Machine-learning estimates for materials that may not exist.

## orthorhombic V₃CZn(100) surface [Cmcm]
ML-r2SCAN results
direction-averaged surface stress (tensile positive): 1.7 N/m